* CuHoC (C2/m): ML-DFT-r2SCAN absorption of a small sphere in water (400 to 700 nm) 21.2 μm²/μm³
* VCa2F8 (C2/m): ML-r2SCAN+U vibrational free energy (100 K) 51.8 meV/atom